Output of a DFT surrogate for real and hypothetical materials (not calculations)

When CrNbN2 (space group R3m) is calculated with ML-DFT-r2SCAN, the modulus of elasticity in shear is 186 GPa. We ran ML-r2SCAN+rVV10 on melt-quenched amorphous TiO2-BaO-Nb2O5 (38 mol% BaO and 8.7 mol% Nb2O5, balance TiO2) (remark: a learned potential made the glass) and found that its tensile modulus is 68 GPa. We ran ML-r2SCAN+rVV10 on Mn2V3Fe8 (space group C2/m) and found that its ωp is 3.0 eV. We ran ML-DFT-r2SCAN on YGeTe3 (space group P-42m) and found that its bulk elastic modulus is 21 GPa. We ran ML-DFT-r2SCAN on a ScRuP(11-21) slab (space group P-62m) and found that its work function φ is 4.0 eV. When CaLa2As2 (space group P4/mbm) is calculated with ML-r2SCAN+rVV10, the bulk elastic modulus is 62 GPa. When Y2Sc2MnAgS8 (space group Pca21) is calculated with ML-G0W0 with spin-orbit coupling, the predicted band gap is 1.0 eV. We ran ML-DFT-r2SCAN on Sc3RhGa2 (space group P4/mmm) and found that its modulus of elasticity in shear is 44 GPa.